| formula | symmetry | theory | result |
|---|---|---|---|
| BaIr8O14 | #55 | ML-r2SCAN meta-GGA | negative ratio of transverse to axial strain 0.325 |
| Y3NbIn3P3O16 | #20 | ML-r2SCAN meta-GGA | max. coupling kt² 0.20 % |
| RbLaPo2 | R-3m | ML-r2SCAN + spin-orbit coupling | r²SCAN energy gap with spin-orbit interaction 1.10 eV |
| Ba3Al2ZrO8 | #164 | ML-r2SCAN meta-GGA | vibrational free energy at 50 K 61.6 meV atom⁻¹ |